Estimates for ideal, clean interfaces

ML-estimated r²SCAN+rVV10 run on Hf(0001)/HfW2(110) finished: work of interfacial separation = 4.7 J m-2
ML-estimated r²SCAN+rVV10 run on Mg(10-10)/NdAlO3(10-11) (remark: this method failed a lab check: work of separation) finished: work of interfacial separation = 1.2 J m-2